{"compound": "P63/mmc Hf(0001) on Fd-3m Ge(100)", "method": "ML-r2SCAN+rVV10", "interface dipole [eV]": 0.19}